{"compound": "Ho3ZrN4", "space_group": "Cmmm, No. 65", "method": "ML-r²SCAN", "C33 [GPa]": 407}
{"compound": "Zr2CoCu3Ni2", "space_group": "R-3m, No. 166", "method": "ML-r²SCAN", "C33 [GPa]": 265}
{"compound": "BiSc4Te3", "space_group": "R-3m, No. 166", "method": "ML-r²SCAN", "C33 [GPa]": 101}
{"compound": "BaMgAu2Si2", "space_group": "P-3m1", "method": "ML-r²SCAN", "C33 [GPa]": 108}
{"compound": "Sr3Ti4Zn2", "space_group": "C2/m, No. 12", "method": "ML-r²SCAN", "C33 [GPa]": 62}
{"compound": "Sc4Pt2Ag3", "space_group": "P-3m1, No. 164", "method": "ML-r²SCAN", "C33 [GPa]": 147}
{"compound": "C8H7ZnPO5", "space_group": "P-1, No. 2", "method": "ML-r2SCAN+rVV10", "C33 [GPa]": 28}
{"compound": "C7H3N2LiO6", "space_group": "P3121, No. 152", "method": "ML-r2SCAN+rVV10", "C33 [GPa]": 35}
{"compound": "MnV6InS16", "space_group": "C2/m, No. 12", "method": "ML-r²SCAN", "C33 [GPa]": 73}
{"compound": "ThTi2W8N12", "space_group": "C2/m, No. 12", "method": "ML-r²SCAN", "C33 [GPa]": 559}
{"compound": "Li9Mg6Ni6Te4Pd3", "space_group": "R-3m, No. 166", "method": "ML-r²SCAN", "C33 [GPa]": 114}
{"compound": "Ba3Sr3PtIn2", "space_group": "P-62m, No. 189", "method": "ML-r²SCAN", "C33 [GPa]": 33}
{"compound": "NaZrSb", "space_group": "P4/nmm", "method": "ML-r²SCAN", "C33 [GPa]": 71}
{"compound": "MgRh2Ge", "space_group": "P4122, No. 91", "method": "ML-r²SCAN", "C33 [GPa]": 240}
{"compound": "Sr3P2O6", "space_group": "I4/mmm", "method": "ML-r2SCAN+U", "C33 [GPa]": 146}
{"compound": "Sr2EuGa11O20", "space_group": "Cm, No. 8", "method": "ML-r²SCAN", "C33 [GPa]": 202}
{"compound": "ordered Al0.5Ga0.5Zn2Pt2", "space_group": "I4/m, No. 87", "method": "ML-r²SCAN", "C33 [GPa]": 229}
{"compound": "Y2Au4AlSn", "space_group": "P-3m1, No. 164", "method": "ML-r²SCAN", "C33 [GPa]": 150}
{"compound": "Sc3In2Te6", "space_group": "C2/m", "method": "ML-r²SCAN", "C33 [GPa]": 62}
{"compound": "Ca2YPt4Pd3", "space_group": "P-4m2, No. 115", "method": "ML-r²SCAN", "C33 [GPa]": 189}
{"compound": "TaRuPt2", "space_group": "I4/mmm, No. 139", "method": "ML-r²SCAN", "C33 [GPa]": 457}
{"compound": "Ca3PtAs3", "space_group": "I4mm, No. 107", "method": "ML-r²SCAN", "C33 [GPa]": 114}
{"compound": "Ru4Pt3", "space_group": "I4/mmm", "method": "ML-r²SCAN", "C33 [GPa]": 473}
{"compound": "ordered Ti0.5Zr1.5Te", "space_group": "I4/mmm, No. 139", "method": "ML-r2SCAN+rVV10", "C33 [GPa]": 93}